Predictions of a model fitted to DFT (not calculations).

We ran ML-r2SCAN+rVV10 with HSE06 band edges on a MgSe (100)/GaSb (100) junction, fit 2 and found that its valence band offset of MgSe with respect to GaSb is -2.0 eV.
We ran ML-r2SCAN+rVV10 with HSE06 band edges on Zn on Ga's site in Ga2SbAs (P-4m2) (remark: further charges may be stable) and found that its (1+/0) charge transition level above the VBM is 0.0 eV.
When BaMgVF6 (P-31c) is calculated with ML-r2SCAN+U and HSE06, the static relative permittivity is 7.
We ran ML-r2SCAN with HSE06 band edges on substitutional La on the Hg site in HgCeRbSe3 (Cmcm) (remark: further charges may be stable) and found that its (1+/0) charge transition level above the VBM is 1.6 eV.
We ran ML-r2SCAN+rVV10 on GeBrF (P21/m) (remark: without LO-TO splitting) and found that its highest-frequency Γ mode without LO–TO splitting is 418 1/cm.
We ran ML-r2SCAN on Mn and Ru on each other's sites in CaMnRuO5 (C2/c) (charge: 0) and found that its formation energy of a close antisite pair is 0.3 eV.
We ran ML-r2SCAN on amorphous Al47P30Ni23 (remark: a learned potential made the glass; the modulus is about 15% above a fully relaxed glass's) and found that its elastic modulus is 109 GPa.
We ran ML-r2SCAN on diamond (111) covered by HfRh and found that its interface energy per unit area is 2.7 J m-2.
When amorphous aluminum niobium hafnium lanthanum oxynitride (Nb/(Al+Nb+Hf+La) = 0.12, Hf/(Al+Nb+Hf+La) = 0.09, La/(Al+Nb+Hf+La) = 0.07, N/(N+O) = 0.07) is calculated with ML-r2SCAN (remark: a learned potential made the glass), the low-frequency dielectric constant is 13.
We ran ML-r2SCAN+rVV10 on amorphous Sb24Ca16Te60 (remark: a learned potential made the glass) and found that its mass per unit volume is 5.3 g/cm³.
We ran ML-r2SCAN, quasi-harmonic to first order on GaRuSc (P3m1) and found that its average linear CTE at 300 K (r2SCAN) is 10 ppm/K.
When an interstitial Pd atom in TmSbTe3 (P2/m) is calculated with an ML model of the study of a defect (r2SCAN+rVV10, against HSE06's band edges) (remark: further charges may be stable), the defect formation energy (DFE) with E_F at the center of the band gap, under defect-favoring growth conditions is 0.9 eV.